Properties predicted by machine learning for real and hypothetical materials (not simulated directly)

Calculations on NbIr3 on GaSb(110) with ML-r2SCAN with HSE06 band edges (remark: this method failed a lab check) yield an n-type barrier height of 0.3 eV.
With ML-r2SCAN with HSE06 band edges, we obtain for CaSi2/ZnTe (001) (remark: this method failed a lab check) an n-type barrier height of 0.6 eV.
Calculations on YPd3/AlGaN2 (10-10) with ML-r2SCAN with HSE06 band edges (remark: this method failed a lab check) yield an n-type barrier height of 2.0 eV.
Calculations on Mo2N/diamond (001) with ML-r2SCAN with HSE06 band edges (remark: this method failed a lab check) yield an n-type barrier height of 4.3 eV.
With ML-r2SCAN with HSE06 band edges, we obtain for ZrCu5/BeTe (001) (remark: this method failed a lab check) an n-type barrier height of 1.8 eV.
With ML-r2SCAN with HSE06 band edges, we obtain for TiNi2Ga on ZnTe(001) (remark: this method failed a lab check) an n-type barrier height of 1.2 eV.
Calculations on ScNiSi/diamond (110) with ML-r2SCAN with HSE06 band edges (remark: this method failed a lab check) yield an n-type barrier height of 4.3 eV.
Calculations on YPd3/SiGe (001) with ML-r2SCAN with HSE06 band edges (remark: this method failed a lab check) yield an n-type barrier height of 0.7 eV.
Calculations on RhSn2/6H-SiC (000-1) with ML-r2SCAN with HSE06 band edges (remark: this method failed a lab check) yield an n-type barrier height of 1.2 eV.
With ML-r2SCAN with HSE06 band edges, we obtain for Nb3Ga2/AlSb (001) (remark: this method failed a lab check) an n-type barrier height of 1.0 eV.
Calculations on ScRh3 on AlN(0001) with ML-r2SCAN with HSE06 band edges (remark: this method failed a lab check) yield an n-type barrier height of 3.1 eV.
Calculations on Be5Au on CdS(0001) with ML-r2SCAN with HSE06 band edges (remark: this method failed a lab check) yield an n-type barrier height of -0.3 eV.